Estimated by a model fitted to DFT

1. rutile titanium dioxide in P42/mnm, no. 136, Hf dopant on a Ti site next to a Ta dopant on a Ti site: surrogate HSE06 pairing energy for neutral pair from neutral constituents (energy cost of separating the pair) -0.01 eV
2. hexagonal gallium nitride, Hf dopant on a Ga site next to Be in an interstitial position: estimated HSE06 pairing energy for neutral pair from neutral constituents (energy cost of separating the pair) -0.18 eV
3. boron nitride in P63/mmc, no. 194, diffusion of interstitial Cu, hexagonal, charge state +2: ML-predicted HSE06 migration barrier 0.25 eV
4. 3C-SiC in F-43m, Cl on Si's site next to Sb on C's site: ML-predicted HSE06 pairing energy for EF at the VBM (energy cost of separating the pair) -1.12 eV
5. lanthanum oxide in P-3m1, no. 164, O-vacancy-assisted migration of O-site C, hexagonal, charge state +2: surrogate r2SCAN migration barrier 1.19 eV
6. C in Fd-3m, O on C's site next to interstitial Li: ML-HSE06 (remark: shallow levels aren't counted) (+/2+) charge transition level above the VBM 0.21 eV
7. zinc-blende ZnS in F-43m, Al on Zn's site next to interstitial Na: ML-predicted HSE06 (remark: shallow levels aren't counted) (0/2+) charge transition level above the VBM 3.29 eV
8. molybdenite (molybdenum disulfide) in P63/mmc, no. 194, Ga dopant on a Mo site next to a W dopant on a Mo site: ML-HSE06 (remark: shallow levels aren't counted) (3-/2-) charge transition level above the VBM 1.14 eV
9. zinc oxide in P63mc, no. 186, diffusion of interstitial Sc, wurtzite, charge state +3: ML-predicted r2SCAN migration barrier 1.1 eV
10. monoclinic gallium oxide, Br dopant on an O site next to a F dopant on an O site: surrogate HSE06 pairing energy for neutral pair from neutral constituents (energy cost of separating the pair) -0.25 eV
11. germanium dioxide in P3121, no. 152, diffusion of interstitial B, α-quartz, charge state +1: ML-estimated r2SCAN migration barrier 1.62 eV
12. hafnium silicate in I41/amd, no. 141, Zr dopant on a Hf site next to K in an interstitial position: estimated HSE06 pairing energy for neutral pair from neutral constituents (energy cost of separating the pair) 1.46 eV
13. zinc-blende AlAs in F-43m, Cl on As's site next to a vacancy of As: surrogate HSE06 pairing energy for neutral pair from neutral constituents (energy cost of separating the pair) 1.31 eV
14. titanium carbide in Fm-3m, no. 225, Ti-vacancy-assisted migration of Ti-site Ca, rock-salt: ML-predicted r2SCAN migration barrier 4.68 eV
15. gallium antimonide-I, Ga vacancy next to Co in an interstitial position: surrogate HSE06 pairing energy for V_Ga²⁻ + Co_i⁺ → (V_Ga-Co_i)⁻ (energy cost of separating the pair) 0.92 eV
16. wurtzite aluminum nitride in P63mc, no. 186, aluminum divacancy: surrogate HSE06 pairing energy for neutral pair from neutral constituents (energy cost of separating the pair) 0.84 eV